Surrogate-model predictions

sinoite (disilicon dinitride oxide), Ca$_{\mathrm{Si}}$–V$_{\mathrm{Si}}$ complex | ML-HSE06 hybrid DFT | E$_b$ (energy cost of separating the pair) for neutral defects: 3.5 eV
C-type scandium oxide, La$_{\mathrm{Sc}}$–Mg$_{\mathrm{Sc}}$ complex | estimated HSE06 hybrid DFT (remark: shallow levels aren't counted) | (0/-1) level's depth below the conduction band minimum: 4.82 eV
4H-silicon carbide, Ga$_{\mathrm{C}}$–N$_{\mathrm{i}}$ complex | surrogate HSE06 hybrid DFT | E$_b$ (energy cost of separating the pair) for Ga$_{\mathrm{C}}$[0] + N$_{\mathrm{i}}$[+1] → (Ga$_{\mathrm{C}}$–N$_{\mathrm{i}}$)[+1]: 1.3 eV
low quartz (silica), K$_{\mathrm{Si}}$–Zn$_{\mathrm{Si}}$ complex | ML-HSE06 hybrid DFT (remark: shallow levels aren't counted) | (0/-1) level relative to the valence band maximum: 2.28 eV
h-BN (space group P63/mmc), C on N's site next to Zn on B's site | ML-predicted HSE06 hybrid DFT | E$_b$ (energy cost of separating the pair) for C$_{\mathrm{N}}$[+1] + Zn$_{\mathrm{B}}$[+1] → (C$_{\mathrm{N}}$–Zn$_{\mathrm{B}}$)[+2]: 1.86 eV
CuAu-I ordered In$_{0.5}$Ga$_{0.5}$As, F$_{\mathrm{As}}$–Sc$_{\mathrm{Ga}}$ complex, an ordered alloy | ML-HSE06 hybrid DFT | E$_b$ (energy cost of separating the pair) for neutral defects: 0.84 eV
rutile TiO2 (space group P42/mnm), Ag on Ti's site next to Sc on Ti's site | ML-predicted HSE06 hybrid DFT | E$_b$ (energy cost of separating the pair) for Ag$_{\mathrm{Ti}}$[-3] + Sc$_{\mathrm{Ti}}$[-1] → (Ag$_{\mathrm{Ti}}$–Sc$_{\mathrm{Ti}}$)[-4]: -0.23 eV
2H-aluminum nitride, H$_{\mathrm{i}}$–N$_{\mathrm{i}}$ complex | ML-HSE06 hybrid DFT | E$_b$ (energy cost of separating the pair) for E$_F$ at the CBM: -0.71 eV
InP (indium phosphide) (space group F$\bar{4}$3m), H interstitial migration, zinc-blende, 1- charge state | estimated r2SCAN meta-GGA | migration barrier: 1.17 eV
Ta (tantalum) (space group Im$\bar{3}$m), Mg–vacancy pair moving on the Ta sublattice, bcc | estimated r2SCAN meta-GGA | migration barrier: 0.79 eV
wurtzite gallium nitride, Si$_{\mathrm{Ga}}$–Co$_{\mathrm{i}}$ complex | estimated HSE06 hybrid DFT (remark: shallow levels aren't counted) | (+2/0) level's depth below the conduction band minimum: 0.01 eV
periclase (magnesium oxide), K$_{\mathrm{Mg}}$–V$_{\mathrm{O}}$ complex | estimated HSE06 hybrid DFT | E$_b$ (energy cost of separating the pair) for K$_{\mathrm{Mg}}$[-1] + V$_{\mathrm{O}}$[+1] → (K$_{\mathrm{Mg}}$–V$_{\mathrm{O}}$)[0]: 1.54 eV
silicon-I, Bi$_{\mathrm{Si}}$–Cu$_{\mathrm{i}}$ complex | surrogate HSE06 hybrid DFT (remark: shallow levels aren't counted) | (+1/0) level relative to the valence band maximum: 0.81 eV
InGaZnO$_4$ (IGZO) (space group P2/m), As$_{\mathrm{Zn}}$–Be$_{\mathrm{In}}$ complex, an ordered alloy | ML-HSE06 hybrid DFT | E$_b$ (energy cost of separating the pair) for neutral defects: 2.74 eV
beta-gallium oxide (space group C2/m), Ag$_{\mathrm{Ga}}$–Ga$_{\mathrm{i}}$ complex | estimated HSE06 hybrid DFT (remark: shallow levels aren't counted) | (+2/+1) level relative to the valence band maximum: 0.8 eV
alpha-alumina (space group R$\bar{3}$c), Ca$_{\mathrm{Al}}$–Fe$_{\mathrm{Al}}$ complex | ML-estimated HSE06 hybrid DFT (remark: shallow levels aren't counted) | (0/-1) level relative to the valence band maximum: 1.76 eV